Estimates, from a fitted model

Columns: ML-estimated band gap energy [eV]; ML-estimated thermal conductivity λ [W m⁻¹ K⁻¹]; ML-estimated Debye temperature Θ_D [kelvin]; ML-estimated modulus of rigidity [GPa]
Cu₁.₄Ag₀.₆HgGeS₄: 1.41 0.85 250 24.7
Ba3La2P4O16 (Pbcn): 7.27 2.10 400 40.3
CrSePbF: 0.88 3.40 180 23.6
Ag1 S2: 1.63 9.1 240 16.8
Fe9 O20 Se1 Te3: 2.40 2.49 380 38.2
Rb₀.₉K₀.₁Cd₄Ga₅Se₁₂: 2.19 1.11 190 16.3
Br6 Cs2 K1 Tb1: 5.24 0.53 130 7.4
Ca4Nb2O9: 4.19 3.43 530 67
Gd1 In1 Mo2 O9: 3.49 2.14 310 28.3
La₃CuGe₀.₉₄Sn₀.₀₆Se₇: 1.92 0.79 230 27.6
Ba4Ga4TiO12: 4.10 1.84 370 43.1
Cd₀.₁₈Ge₀.₀₂In₂.₄Ag₀.₄Te₄: 0.71 0.99 160 13.9
Ge1 Mn1 P1 S4: 2.30 2.29 260 19.7
LiP₀.₁Ta₀.₉O₃: 4.48 3.23 500 79
Ba3 Dy2 O16 P4: 6.92 1.66 380 39.5
FeAgGe2O6: 2.32 3.09 400 42.7
Li₂PS₂.₉₈Se₀.₀₂: 3.76 1.98 350 20.9
F9 In1 Ir2: 2.54 2.96 250 24.0
Ba3Sm2S16P4: 3.28 0.92 240 17.2
Nd3 S7 Sb1: 2.02 0.81 270 30.5
Cr2 In2 Mg1 Se16 Tb6: 1.05 0.73 230 28.8
CdSe₀.₇₅Te₀.₂₅: 1.49 3.20 180 15.5
Ba₂.₉₇V₀.₀₃P₃IO₁₀: 3.72 1.91 310 26.1
NaCrIO3: 2.10 1.64 290 25.3